| formula | space group | functional | DOS at EF with SOC [per eV per atom] |
|---|---|---|---|
| Eu10Zr2In4Pd3Au6 | P2 | ML-DFT (r2SCAN) | 1.2 |
| V2Nb3Ga4 | P21/c, #14 | ML-DFT (r2SCAN) | 0.44 |
| Nb4C2BiGe | P-6m2, #187 | ML-DFT (r2SCAN) | 0.43 |
| Zn18CuAg4PdAu4 | I4/mmm, #139 | ML-DFT (r2SCAN) | 0.26 |
| CaAc2HfAs4 | P2/m, #10 | ML-r2SCAN+rVV10 | 0.10 |
| Mg4Cu3As2Pd4Au3 | R-3m, #166 | ML-DFT (r2SCAN) | 0.29 |
| Ti4In9Bi2Sb3As12 | P4mm | ML-DFT (r2SCAN) | 0.31 |
| SbPd2 | P2/m, #10 | ML-DFT (r2SCAN) | 0.38 |
| Ba3PtZn2Al3 | P-62m, #189 | ML-DFT (r2SCAN) | 0.62 |
| Ti2IrB2 | P4/mbm, #127 | ML-DFT (r2SCAN) | 0.42 |
| Mn4In4Fe4Cu3Rh | R3m, #160 | ML-DFT (r2SCAN) | 0.53 |
| TiNb15In4Cu18Ag2 | P-42m, #111 | ML-DFT (r2SCAN) | 0.59 |
| Fe2CoPt2CuAl2 | P-4m2, #115 | ML-DFT (r2SCAN) | 0.39 |
| Nb2CuAl5 | P4/mmm, #123 | ML-DFT (r2SCAN) | 0.23 |
| Mg4InSb9Au7 | P21/c, #14 | ML-DFT (r2SCAN) | 0.26 |
| CeNiSbN | P4/nmm, #129 | ML-DFT (r2SCAN) | 0.7 |